# Learned estimates of DFT results for possibly hypothetical materials (not calculations)

ML-r2SCAN+rVV10 with HSE06 band edges run on tetragonal Mo2N (100) deposited on tetragonal PbTiO3 (100) (remark: this method failed a lab check) finished: electron barrier = 0.37 eV
ML-r2SCAN meta-GGA run on PdZn/amorphous SiO2 (remark: a learned potential made the glass) finished: unrelaxed work of separation = 0.26 J/m²
ML-HSE06+SOC run on junction between AlSb0.8125As0.1875 and In0.75Al0.0625Ga0.1875As0.875Sb0.125, (110) orientation, at the in-plane lattice constant of GaSb (remark: this method failed a lab check) finished: electron barrier from the first layer into the second = -1.31 eV
ML-r2SCAN meta-GGA run on Ba8AlAu2Zn in P2/m finished: estimated band gap = 0.00 eV
ML-r2SCAN meta-GGA run on cubic double perovskite Rb2KBiF6 finished: hole mass = 3.13 m_e
ML-r2SCAN with HSE06 band edges run on Li4MgIn2GeTe4Se4 in P-42m, Ni_Mg center, at the chemical potential limit most favorable to the defect (remark: further charges may be stable) finished: formation energy with Fermi level in mid gap = 0.62 eV
ML-HSE06 hybrid DFT run on CrTiS4 in C2/m finished: estimated band gap = 0.00 eV
ML-r2SCAN+rVV10 run on amorphous Si–P–Zr–O–N (34.4 at.% Si, 2.8 at.% P, 2.4 at.% Zr, 20.6 at.% O and 39.9 at.% N) (remark: a learned potential made the glass) finished: Young's modulus = 188 GPa
ML-r2SCAN meta-GGA run on a-SiO2/a-HfO2 interface with Lu–Be oxide interlayer (cation ratio 75:25) (remark: a learned potential made the glass; this method failed a lab check; the HfO2 is largely crystalline) finished: threshold shift = -0.202 V
ML-r2SCAN meta-GGA run on ScTi4S8 in C2 finished: shear modulus = 46.0 GPa
ML-r2SCAN meta-GGA run on AgLuF4 in P4/nbm finished: electronic permittivity = 2.73
ML-r2SCAN+rVV10 run on Zn2AgGe2I6Br3 in C2/m finished: hole mass = 1.18 m_e
ML-HSE06 hybrid DFT run on antimony(III) fluoride (SbF3) in I-43d finished: estimated band gap = 6.07 eV
ML-GGA-PBEsol run on NaNi4As3 in Ama2 finished: shear modulus = 38.8 GPa
ML-r2SCAN+rVV10 with HSE06 band edges run on cubic La2Hf2O7 (110) with a tetragonal LaOBr (001) overlayer finished: valence offset (film less substrate) = -1.20 eV
ML-r2SCAN+rVV10 run on RbBaPS4 in Pnma finished: formation energy = -1.41 eV/atom